Estimates from a network trained on simulations for known or invented materials (not simulated directly)

Calculations on tetragonal CuScMg (I4mm, No. 107) with ML-r2SCAN yield a normalized volume derivative of the magnetic moment, (V/M)(dM/dV) of 0.0.
With ML-r2SCAN, we obtain for monoclinic Co3Se3S (Cm, No. 8) a vibrational Helmholtz free energy at 50 K of 37 meV per atom.
Calculations on tetragonal Na4US5 (I4, No. 79) with ML-r²SCAN+rVV10 yield a ρ of 3.6 g/cc.
With ML-r²SCAN+rVV10 and r²SCAN, we obtain for hexagonal CdI2 (P63mc, No. 186) a maximum thickness-shear electromechanical coupling coefficient k² of 0 %.
Calculations on orthorhombic Mg8TeSe4S3 (Pmc21, No. 26) with ML-r²SCAN+rVV10 yield a Debye temperature from the mean phonon frequency of 398 K.
With ML-r²SCAN+rVV10, we obtain for hexagonal La3OU3 (P63/m, No. 176) a total DOS at the Fermi energy calculated with SOC of 1.2 per eV per atom.
Calculations on monoclinic Ca6GeTe6Se (P21, No. 4) with ML-r²SCAN+rVV10 and r²SCAN yield a maximum piezoelectric strain constant in shear of 18 pC/N.
With ML-r2SCAN, we obtain for ScMn (P4/nmm) a DOS at the Fermi level of 0.7 per eV per atom.
Calculations on cubic Ta2Fe3Au3 (I213, No. 199) with ML-r2SCAN yield an elastic constant C12 of 143 GPa.
Calculations on hexagonal MnAlB4 (P6/mmm, No. 191) with ML-r2SCAN yield a reflectivity at 550 nm of 45 %.
With ML-r2SCAN, we obtain for a Vac_Pd^{0} center in hexagonal SrCo3Pd2 (P6/mmm, No. 191) a change in total cell magnetization due to one vacancy of 0.03 μ_B.
With ML-r²SCAN+rVV10 with HSE06 band edges, we obtain for Sr3SiO5(110) (P4/ncc) contacted by TiN(100) (Fm-3m) (remark: this method failed a lab check) a Schottky barrier to the valence band of 3.3 eV.
Calculations on a Vac_S center in triclinic CaZn2Ga9S24 (P1, No. 1) (in the growth that favours it most) with ML-r²SCAN+rVV10 with HSE06 band edges (remark: further charges may be stable) yield an E_form at the VBM (q = 0) of 0.5 eV.
With ML-HSE06, we obtain for SrCu2SeS (Cmcm) a predicted smallest direct gap including spin–orbit coupling (SOC) of 1.4 eV.
Calculations on a Te_O center in monoclinic Rb2Cu(CO3)2 (C2/m, No. 12) (in the growth that favours it most) with ML-r²SCAN with HSE06 band edges (remark: further charges may be stable) yield an E_form at the VBM (q = +1) of 1.3 eV.
Calculations on tetragonal Dy4Cu4O4SeS3 (P4mm, No. 99) with ML-r2SCAN yield a highest zone-center longitudinal optical phonon frequency of 601 cm^-1.
With ML-r2SCAN, we obtain for Zn7H5 (Immm) a magnetization M of 0.00 μB/atom.
Calculations on MgRh6Zn (C2/m) with ML-r2SCAN yield a V/N of 14 Å3/atom.
With ML-r²SCAN+rVV10 and r²SCAN, we obtain for monoclinic CdGeAsP (Cc, No. 9) a polaron mass for electrons of 0.06 mₑ.
Calculations on orthorhombic Si6H6FN (Pca21, No. 29) with ML-r²SCAN+rVV10 shifted to the HSE06 gap yield a long-wavelength refractive index of 2.1.
Calculations on trigonal Mo2Rh (P-3m1, No. 164) with ML-r2SCAN yield a volume-normalized absorption cross section of a small nanosphere in water (400–700 nm) of 7.6 μm²/μm³.
With ML-r²SCAN+rVV10, we obtain for monoclinic Ba3CsO (C2/m, No. 12) a lowest plasmon energy of 4 eV.
With ML-r2SCAN, we obtain for tetragonal Mg2Pt9Zn (P4/mmm, No. 123) a ρ_0λ along the best axis of 8 ×10⁻¹⁶ Ω m².
Calculations on Mg2CaSe3 (P-3m1) with ML-r²SCAN+rVV10 yield a specific heat c_v at 298 K of 0.44 J g⁻¹ K⁻¹.